# Output of a DFT surrogate for known or invented materials (not first-principles results)

At the ML-r2SCAN level, amorphous SiO2/HfO2 with a mixed-oxide dipole layer (50% Ge, 50% Pm) (remark: a learned potential made the glass; this method failed a lab check; the HfO2 is largely crystalline) shows a threshold shift of -0.292 V.
According to ML-r2SCAN, rhombohedral ZrVN3 (space group R3c) (temperature: 300) has a mean lattice thermal conductivity with one isotope of each element at 300 K by the Boltzmann equation in r2SCAN of 6.5 W/(m K).
According to ML-r2SCANh, triclinic CrB2O6 (space group P-1) has a predicted band gap of 2.78 eV.
At the ML-r2SCAN level, the (001) surface plane of monoclinic CoBGaO4 (space group P2/m) shows an ionization potential of 5.52 eV.
According to ML-r2SCAN, the (110) surface plane of cubic HfIr2Zn (space group Fm-3m) has a work function of 4.63 eV.
At the ML-r2SCAN level, NbAu2 on SiGe(001) shows an interface energy of 0.96 J/m².
According to ML-GW (G₀W₀@r2SCAN), tetragonal GaSi2B2AuO10 (space group P4/nmm) has a predicted band gap of 4.47 eV.
At the ML-r2SCAN level, triclinic CaVBi2AsO8 (space group P-1) (evaluated at temperature T = 300 K) shows an isotopically pure lattice thermal conductivity of 1.54 W/(m K).